Calculated results with some random noise added

zinc-blende ZnSe, beryllium interstitial migration, q = +2 by approximate r2SCAN -> ΔE$_{m}$ for 3D migration 0.94 eV
bulk 2H-tungsten diselenide, silver interstitial migration, q = +1 by approximate HSE06 -> 2D migration barrier in the (0 0 1) plane 0.24 eV
GaAs (F-43m), B migration by the vacancy mechanism, zinc-blende, on Ga's site, paired with a vacancy of Ga, charge -3 by approximate r2SCAN -> ΔE$_{m}$ for 3D migration 3.02 eV
zinc-blende ZnTe, antimony interstitial migration, q = +1 by approximate r2SCAN -> ΔE$_{m}$ for 3D migration 0.47 eV